# Learned estimates of DFT results for possibly hypothetical materials (not first-principles results)

At the ML-r2SCAN meta-GGA level, RbFePF in P4/nmm shows a hole mass (in the ab plane) of 0.73 m_e.
At the ML-r2SCAN+rVV10 level, RbHoPo2 in R-3m shows a hole mass (in the ab plane) of 0.266 m_e.
According to ML-r2SCAN+U, In2WO4 in P-3m1 has a hole mass (in the ab plane) of 1.46 m_e.
At the ML-r2SCAN+rVV10 level, Sr8Sb5Br in I-4 shows a hole mass (in the ab plane) of 0.52 m_e.
According to ML-r2SCAN meta-GGA, Rb3SiF7 in P4/mbm has a hole mass (in the ab plane) of 5.8 m_e.
According to ML-r2SCAN+rVV10, GeSiBr in P63/mmc has a hole mass (in the ab plane) of 0.53 m_e.
At the ML-r2SCAN+rVV10 level, Lu2CI2 in P-3m1 shows a hole mass (in the ab plane) of 0.47 m_e.
According to ML-r2SCAN+U+rVV10, CsMnOCl6 in P312 has a hole mass (in the ab plane) of 9.4 m_e.
According to ML-r2SCAN+U, Sb2WI4 in P-3m1 has a hole mass (in the ab plane) of 1.53 m_e.
According to ML-r2SCAN meta-GGA, LuMg3P3 in P63/mmc has a hole mass (in the ab plane) of 1.16 m_e.
According to ML-r2SCAN+rVV10, Na3Cd3AlSb4 in P-42m has a hole mass (in the ab plane) of 0.38 m_e.
At the ML-r2SCAN+rVV10 level, CsFrBr2 in P4/mmm shows a hole mass (in the ab plane) of 2.33 m_e.
According to ML-r2SCAN meta-GGA, Sn4GePbS6 in P-6m2 has a hole mass (in the ab plane) of 0.40 m_e.
At the ML-r2SCAN+U level, Ca5Pb9CdSi9O33 in P-6 shows a hole mass (in the ab plane) of 7.6 m_e.
According to ML-r2SCAN meta-GGA, In2TeS4 in I4/m has a hole mass (in the ab plane) of 1.40 m_e.
At the ML-r2SCAN+rVV10 level, LiSrScCl6 in P-31c shows a hole mass (in the ab plane) of 9.8 m_e.
According to ML-r2SCAN meta-GGA, Rb6TeO6 in R-3 has a hole mass (in the ab plane) of 11.5 m_e.
At the ML-r2SCAN+rVV10 level, C3H2O4 in P41212 shows a hole mass (in the ab plane) of 12.0 m_e.
At the ML-r2SCAN+U+rVV10 level, CsYVI6 in P312 shows a hole mass (in the ab plane) of 13.1 m_e.
At the ML-r2SCAN meta-GGA level, Sr8HfTi7O24 in I4mm shows a hole mass (in the ab plane) of 1.55 m_e.
At the ML-r2SCAN meta-GGA level, Ba2GdTaO6 in R-3 shows a hole mass (in the ab plane) of 2.59 m_e.
At the ML-r2SCAN+rVV10 level, SrLa2Se4 in I-42d shows a hole mass (in the ab plane) of 0.76 m_e.
According to ML-r2SCAN meta-GGA, LaZn2PN4 in I-42m has a hole mass (in the ab plane) of 0.76 m_e.
At the ML-r2SCAN+rVV10 level, YScSe3 in R3c shows a hole mass (in the ab plane) of 0.76 m_e.
At the ML-r2SCAN+rVV10 level, Sr2CuO2ClBr in I4mm shows a hole mass (in the ab plane) of 0.38 m_e.
According to ML-r2SCAN+U+rVV10, ordered GeI0.8Cl1.2 in P-31c has a hole mass (in the ab plane) of 2.22 m_e.
According to ML-r2SCAN+U, Ce3NpO4F4 in P4mm has a hole mass (in the ab plane) of 21.6 m_e.
At the ML-r2SCAN+rVV10 level, ScSe3 in P-421m shows a hole mass (in the ab plane) of 0.69 m_e.
According to ML-r2SCAN+rVV10, K8Tl3FeCl20 in P321 has a hole mass (in the ab plane) of 6.1 m_e.
At the ML-r2SCAN meta-GGA level, YAg2FeO4 in P-3m1 shows a hole mass (in the ab plane) of 2.60 m_e.
At the ML-r2SCAN meta-GGA level, Na3Sc3MnO8 in R-3m shows a hole mass (in the ab plane) of 1.87 m_e.